Surrogate-model predictions

3C-carborundum, complex formed by a chlorine dopant on a carbon site and a palladium dopant on a silicon site by surrogate DFT-HSE06 -> binding energy of the complex (energy cost of separating the pair) for (Cl_C–Pd_Si)^1+ from Cl_C^2+ + Pd_Si^1- 3.2 eV
o-hafnium(IV) oxide (Pca21), complex formed by a sodium dopant on a hafnium site and interstitial iron by estimated DFT-HSE06 -> binding energy of the complex (energy cost of separating the pair) for (Na_Hf–Fe_i)^1+ from Na_Hf^2- + Fe_i^3+ 3.1 eV